Machine-learning estimates for real and hypothetical materials (not calculations):

## Sc₂Al₅B₂Au₇ (P2₁, No. 4)
ML-DFT (r2SCAN) results
ωp: 2.91 eV

## Sc₆Mn₁₂Zn₁₉Ga₆ (Cmm2, No. 35)
ML-DFT (r2SCAN) results
ωp: 1.91 eV

## Si₃As (I4/mmm, No. 139)
ML-DFT (r2SCAN) results
ωp: 3.71 eV

## ScTiAg (P4/nmm)
ML-DFT (r2SCAN) results
ωp: 2.91 eV

## TiMoGaC (P-6m2, No. 187)
ML-DFT (r2SCAN) results
ωp: 3.90 eV

## La5Pt2Ge (I4/mcm)
ML-DFT (r2SCAN) results
ωp: 2.13 eV

## VRh₅Ga₄ (Cmmm, No. 65)
ML-DFT (r2SCAN) results
ωp: 2.95 eV

## Ca4IrPd (C2/c)
ML-DFT (r2SCAN) results
ωp: 2.69 eV

## Ti₂AlTa (P6₃/mmc, No. 194)
ML-DFT (r2SCAN) results
Drude plasma frequency calculated with r2SCAN: 3.33 eV

## La₆Ni₇HRuO₂₅ (Pm, No. 6)
ML-r2SCAN+U results
ωp: 0.71 eV

## Ir₃Te₈ (R-3, No. 148)
ML-DFT (r2SCAN) results
ωp: 2.30 eV

## YZr₃TiPd₅Au₂ (Cmc2₁, No. 36)
ML-DFT (r2SCAN) results
ωp: 2.81 eV